Surrogate-model predictions

InSe(0001) [P6₃/mmc] covered by cubic LiCl(100) was studied in surrogate r2SCAN+rVV10, where its ideal work of separation equals 0.23 J/m².
orthorhombic NdBO₃(100) covered by orthorhombic NiSb₂(010) was studied in surrogate r2SCAN+rVV10 (remark: this method failed a lab check: work of separation), where its ideal work of separation equals 0.69 J/m².
P63/mcm Ta5N6(0001) on Cmcm ZrSi2(010) was studied in surrogate r2SCAN+rVV10, where its ideal work of separation equals 3.19 J/m².
Within surrogate r2SCAN+rVV10, monoclinic As₂Se₃(010) covered by cubic YAg(110) (remark: this method failed a lab check: work of separation) is found to have an ideal work of separation of 2.3 J/m².
Within surrogate r2SCAN+rVV10, orthorhombic Cr₃C₂(001) covered by cubic Ta(111) is found to have an ideal work of separation of 4.74 J/m².
trigonal SiO₂(101̄0) covered by rhombohedral Ba₂PCl(011̄2) was studied in surrogate r2SCAN+rVV10, where its ideal work of separation equals 1.23 J/m².
P-3m1 Ni2In3(01-11) on Ccce AuSn4(110) was studied in surrogate r2SCAN+rVV10, where its ideal work of separation equals 1.52 J/m².
Within surrogate r2SCAN+rVV10, the TiO2-ended SrTiO₃(001) (cubic perovskite structure)/Zr(0001) interface (remark: this method failed a lab check: a work of adhesion's change between two substrates) is found to have an ideal work of separation of 2.85 J/m².
W(111) [Im3̄m] covered by hexagonal LaZn₅(0001) was studied in surrogate r2SCAN+rVV10, where its ideal work of separation equals 3.46 J/m².
Within surrogate r2SCAN+rVV10, tetragonal TaTe₄(100) covered by tetragonal Mo₅Si₃(100) is found to have an ideal work of separation of 1.67 J/m².
Pd(111) on SrO(110) (rock salt structure) was studied in surrogate r2SCAN+rVV10 (remark: this method failed a lab check: a work of adhesion's change between two substrates), where its ideal work of separation equals 1.57 J/m².
cubic Nb₃Ge(100) covered by cubic Li(110) was studied in surrogate r2SCAN+rVV10, where its ideal work of separation equals 2.07 J/m².